# ML estimates

* InNbO3 (space group P2_1/c): ML-PBE0 estimated Eg 1.87 eV
* VBe on amorphous SiO2: ML-r2SCAN (remark: a learned potential made the glass; this method failed a lab check) gate electrode EWF 3.97 eV